Surrogate-model predictions

We ran ML-r2SCAN+rVV10 on CoSb3(110) with a ScB12(110) overlayer (remark: this method failed a lab check: work of separation) and found that its work of separation W_sep is 2.49 J m⁻².
We ran ML-r2SCAN+rVV10 on CoSi(111) with a MgB2(10-10) overlayer and found that its work of separation W_sep is 4.08 J m⁻².